Estimates, from a fitted model

# ML-estimated ε_0; ML-estimated thermal conductivity [W/(m K)]; ML-estimated energy gap [eV]
TbTiNbO6 (Pnma): 32 2.0 3.4
BiAgSe4O14: 12 1.3 2.8
Zr0.75Hf2.25SnO8: 21 4.2 5.0
Ca1.2Sr2.8ErB3O10: 11 1.6 6.1
IrMnGd2O6: 17 3.1 0.72
Li2TiGeS5: 16 1.6 1.8
Y2Se4O11: 10 1.9 4.8
Ba2Dy0.8Ho0.2NbCe0.018O6.04: 41 2.4 3.8
Sr4BaP4O15: 10 1.5 7.2
Sn3Ca2Nb4O15: 49 1.4 2.9
Ba1.7Sr0.3NbInLa0.036O6.05: 31 2.6 3.6
Sr2O3 (P21/c): 11 2.7 4.1
Cl4NdRb: 7.5 0.9 6.1
SrAl2GeC3: 16 6.7 1.6
Ag5AsO4 (P21/c): 11 0.8 1.7
CoNa2Se2O6: 8 1.7 3.5
CsTaO3 (Pm-3m): 575 6.6 3.4
CuTeMoO6: 14 1.8 2.6
TmRb3Si2O7: 8 1.6 5.7
RuSrBa3O6: 17 1.5 0.9
Ca0.84Sr0.16WO4: 10 2.9 4.7
NiTaPO2: 23 4.8 0.8
TaYCd2O6 (C2/m): 27 2.4 3.6
Mg2Nb7Li3O21 (P-1): 24 1.9 3.8
Sr2Si2CuO7: 7.9 3.3 3.2
La0.3Ca0.7MnO3: 30 2.8 1.6
Ni0.63Cd0.37Al2O4: 9 5.0 4.1
BrCl3: 3.7 1.1 2.7
RuIrK4O6: 11 2.3 0.62
Zn0.15W0.85S2 (P63/mmc): 11 12 1.3
CaPtGeO5: 11 4.8 2.6
Nb4YbLa3O16: 23 2.5 4.3